ML-DFT (r2SCAN) gives a neutral N vacancy in La4NS (P2/m) (N-rich) a formation energy of 3.72 eV.
ML-DFT (r2SCAN) gives a neutral Sn monovacancy in Y3SnN2 (P63/mmc) (under tin-rich conditions) a formation energy of 2.13 eV.
ML-DFT (r2SCAN) predicts that a neutral C vacancy in Nb2VC2 (C2/m) (C-rich) has a formation energy of 1.83 eV.
ML-DFT (r2SCAN) predicts that a neutral Pd monovacancy in LuScPd2 (Fm-3m) (under palladium-rich conditions) has a formation energy of 2.02 eV.
ML-DFT (r2SCAN) gives a neutral O monovacancy in AgZnAlO3 (P21/m) (under oxygen-rich conditions) a formation energy of 3.99 eV.
ML-r2SCAN+rVV10 gives a neutral Mg monovacancy in ordered Y2Mg0.25Cd0.75Se4 (P-4m2) (under magnesium-rich conditions) a formation energy of 4.97 eV.
ML-DFT (r2SCAN) gives a neutral O monovacancy in Li3PO4 (P-43n) (under oxygen-rich conditions) a formation energy of 5.53 eV.
ML-DFT (r2SCAN) gives a neutral Sn vacancy in Mg2Sn (Fm-3m) (Sn-rich) a formation energy of 2.91 eV.
ML-DFT (r2SCAN) gives a neutral Nd monovacancy in NdVO4 (I41/a) (under neodymium-rich conditions) a formation energy of 15.05 eV.
ML-DFT (r2SCAN) predicts that a neutral Pd monovacancy in AlGe3Pd9Au2 (P21) (under palladium-rich conditions) has a formation energy of 0.87 eV.
ML-DFT (r2SCAN) gives a neutral Ir monovacancy in CuIr2S4 (Fd-3m) (under iridium-rich conditions) a formation energy of 2.46 eV.
ML-r2SCAN+U predicts that a neutral Mg vacancy in MgFe2(AsO4)2 (P1) (Mg-rich) has a formation energy of 5.58 eV.
ML-DFT (r2SCAN) predicts that a neutral Pd vacancy in Sn4TaPd5 (P4/mmm) (Pd-rich) has a formation energy of 0.88 eV.
ML-DFT (r2SCAN) predicts that a neutral Ni monovacancy in MoNiSb8 (P-3m1) (under nickel-rich conditions) has a formation energy of 1.90 eV.
ML-DFT (PBEsol) gives a neutral O vacancy in CaIrO3 (Pnma) (O-rich) a formation energy of 3.52 eV.
ML-DFT (r2SCAN) gives a neutral Ru monovacancy in ZrRu4Sn3 (I4/mmm) (under ruthenium-rich conditions) a formation energy of 0.28 eV.
ML-r2SCAN+U gives a neutral O monovacancy in SrFe2O4 (Imma) (under oxygen-rich conditions) a formation energy of 3.82 eV.
ML-r2SCAN+rVV10 predicts that a neutral Se monovacancy in As2Te2Se (R-3m) (under selenium-rich conditions) has a formation energy of 1.74 eV.
ML-DFT (r2SCAN) predicts that a neutral C vacancy in Ti3VC4 (I4/mcm) (C-rich) has a formation energy of 0.08 eV.
ML-DFT (r2SCAN) gives a neutral O monovacancy in Li2Nb3O3 (Pmma) (under oxygen-rich conditions) a formation energy of 5.66 eV.
ML-DFT (r2SCAN) predicts that a neutral Li vacancy in Li2Sr3Sn5 (P4/mbm) (Li-rich) has a formation energy of 1.12 eV.
ML-DFT (r2SCAN) predicts that a neutral Te monovacancy in GdTm3Tl4Te8 (P63mc) (under tellurium-rich conditions) has a formation energy of 3.45 eV.
ML-DFT (r2SCAN) predicts that a neutral Sn monovacancy in ZrCoSn (P-62m) (under tin-rich conditions) has a formation energy of 2.43 eV.
ML-DFT (r2SCAN) predicts that a neutral Ge monovacancy in ordered In1.5Ga0.5Fe3Ge3 (P-1) (under germanium-rich conditions) has a formation energy of 1.00 eV.